Estimates for ideal, clean interfaces

ML-r2SCAN+rVV10 gives Co2Si(100) on top of BaAg5(10-10) a work of separation (WoS) of 2.5 J m-2.
ML-r2SCAN+rVV10 predicts that PtCoO2(01-12) on top of Ti(0001) has a work of separation (WoS) of 5.2 J m-2.
ML-r2SCAN+rVV10 gives PbCl2(001) on top of hexagonal CdSe(0001)A a work of separation (WoS) of 0.6 J m-2.
ML-r2SCAN+rVV10 gives AgGaSe2(101) on top of Cu2CdSnTe4(001) a work of separation (WoS) of 0.4 J m-2.
ML-r2SCAN+rVV10 predicts that CoPt(001) on top of NiAs(10-10) has a work of separation (WoS) of 3.5 J m-2.
ML-r2SCAN+rVV10 predicts that La4Ti3O12(10-14) on top of Cu2ZnSnS4(100) has a work of separation (WoS) of 1.2 J m-2.
ML-r2SCAN+rVV10 gives TiSi2(010) (Fddd) on top of Mg(0001) a work of separation (WoS) of 1.7 J m-2.
ML-r2SCAN+rVV10 predicts that I4/mmm CaO2(001) on Pnma SrZnO2(101) has a work of separation (WoS) of 1 J m-2.
ML-r2SCAN+rVV10 gives LiGa(100) on top of SrTl(110) a work of separation (WoS) of 1.3 J m-2.
ML-r2SCAN+rVV10 gives the Ag(001)/Nb2C(01−11) interface (remark: this method has passed no lab check, and failed one on pairs that react) an interfacial cleavage energy of 2.4 J m-2.
ML-r2SCAN+rVV10 predicts that HfSiO4(110) on top of CaS(100) has a work of separation (WoS) of 0.4 J m-2.
ML-r2SCAN+rVV10 predicts that NiSi(111) on top of LuMg(100) has a work of separation (WoS) of 3.8 J m-2.
ML-r2SCAN+rVV10 predicts that Fm-3m ErAs(100) on Fm-3m Au(111) has a work of separation (WoS) of 1.7 J m-2.
ML-r2SCAN+rVV10 predicts that the Al(001)/LaAlO3(10−14) interface (remark: this method failed a lab check: a work of adhesion's change between two substrates) has an interfacial cleavage energy of 1.3 J m-2.
ML-r2SCAN+rVV10 gives TiAl3(001) on top of Co2MnGa(100) a work of separation (WoS) of 5.4 J m-2.
ML-r2SCAN+rVV10 gives Sr3P4(010) on top of trigonal GeO2(10-10) a work of separation (WoS) of 2.1 J m-2.
ML-r2SCAN+rVV10 predicts that Hf(0001) on TiB(210) (FeB structure) (remark: this method has passed no lab check, and failed one on pairs that react) has an interfacial cleavage energy of 3.9 J m-2.
ML-r2SCAN+rVV10 gives MgPd(110) on top of WS2(0001) (remark: this method failed a lab check: work of separation) a work of separation (WoS) of 0.8 J m-2.
ML-r2SCAN+rVV10 gives the Zr(0001)/MgO(110) interface (remark: this method failed a lab check: a work of adhesion's change between two substrates) an interfacial cleavage energy of 2.5 J m-2.
ML-r2SCAN+rVV10 predicts that the Cd(0001)/AlN(10−10) interface (remark: this method failed its lab check) has an interfacial cleavage energy of 1.2 J m-2.
ML-r2SCAN+rVV10 predicts that NbPd3(112) on top of Tm2O2S(01-11) (remark: this method failed a lab check: work of separation) has a work of separation (WoS) of 1.9 J m-2.
ML-r2SCAN+rVV10 gives SiC2N4(100) on top of Rb2PtCl6(110) a work of separation (WoS) of 0.4 J m-2.
ML-r2SCAN+rVV10 gives Y3Ge4(001) on top of HfRu(110) a work of separation (WoS) of 2.9 J m-2.
ML-r2SCAN+rVV10 gives KLaTe2(0001) on top of La4Ti3O12(0001) a work of separation (WoS) of 0.5 J m-2.